| formula | space group | method | n<sub>∞</sub> |
|---|---|---|---|
| HgGeCl<sub>6</sub> | C2 | ML-r2SCAN+rVV10 shifted to the HSE06 gap | 1.91 |
| C4H10GaCl4F6N2 | C2/c | ML-r2SCAN+rVV10 shifted to the HSE06 gap | 1.566 |
| MnZn2Cl2O2 | P1 | ML-r2SCAN shifted to the HSE06 gap + spin-orbit coupling | 1.82 |
| MgAl<sub>2</sub>Br<sub>8</sub> | C2/m | ML-r2SCAN+U+rVV10 shifted to the HSE06 gap | 1.79 |
| OF<sub>9</sub>P | P6<sub>3</sub> | ML-r2SCAN+rVV10 shifted to the HSE06 gap | 1.427 |
| CaCl4 | P-1 | ML-r2SCAN+rVV10 shifted to the HSE06 gap | 1.82 |
| Ni2InO3Br | P4/nmm | ML-r2SCAN+rVV10 shifted to the HSE06 gap | 2.11 |
| GaCd<sub>2</sub>AgS<sub>4</sub> | P4<sub>2</sub>2<sub>1</sub>2 | ML-r2SCAN+rVV10 shifted to the HSE06 gap | 2.37 |
| Mg<sub>2</sub>Sb<sub>2</sub>O<sub>7</sub> | C2/c | ML-r2SCAN shifted to the HSE06 gap | 1.78 |
| MgY<sub>2</sub>S<sub>4</sub> | Fd-3m | ML-r2SCAN shifted to the HSE06 gap | 2.22 |
| USbAsO<sub>6</sub> | P2<sub>1</sub>2<sub>1</sub>2 | ML-r2SCAN+rVV10 shifted to the HSE06 gap | 2.07 |
| SnAl<sub>2</sub>Ga<sub>3</sub>La<sub>3</sub>O<sub>14</sub> | P321 | ML-r2SCAN shifted to the HSE06 gap | 1.85 |
| NpBaCsO<sub>4</sub> | I4mm | ML-r2SCAN shifted to the HSE06 gap | 1.93 |
| Pa<sub>3</sub>Y<sub>3</sub>Te<sub>3</sub>As<sub>4</sub>P<sub>2</sub> | P-1 | ML-r2SCAN shifted to the HSE06 gap + spin-orbit coupling | 4.02 |
| ZrCd<sub>2</sub>Cl<sub>8</sub> | I-42m | ML-r2SCAN shifted to the HSE06 gap | 1.87 |
| scandium bromide (ScBr<sub>3</sub>) | P-31m | ML-r2SCAN shifted to the HSE06 gap + spin-orbit coupling | 1.97 |
| C<sub>24</sub>H<sub>24</sub>MnN<sub>6</sub>O<sub>4</sub> | P-1 | ML-r2SCAN+rVV10 shifted to the HSE06 gap | 1.74 |
| K<sub>4</sub>TeSe<sub>3</sub>O<sub>12</sub> | Fmmm | ML-r2SCAN shifted to the HSE06 gap | 1.70 |
| C<sub>7</sub>H<sub>6</sub>N<sub>6</sub>O<sub>6</sub> | P-1 | ML-r2SCAN+rVV10 shifted to the HSE06 gap | 1.90 |
| Rb3MnCu2F9 | P-3m1 | ML-r2SCAN shifted to the HSE06 gap | 1.74 |
| ZnCu<sub>2</sub>SiTe<sub>2</sub>S<sub>2</sub> | C2 | ML-r2SCAN shifted to the HSE06 gap | 2.83 |
| Ca<sub>11</sub>Sr<sub>4</sub>BaO<sub>16</sub> | I4/mmm | ML-r2SCAN shifted to the HSE06 gap | 1.82 |
| WGaSr<sub>2</sub>O<sub>6</sub> | P2<sub>1</sub>/c | ML-r2SCAN+U shifted to the HSE06 gap | 2.21 |
| NpLi<sub>2</sub>PbBr<sub>8</sub> | P2/m | ML-r2SCAN+rVV10 shifted to the HSE06 gap | 2.02 |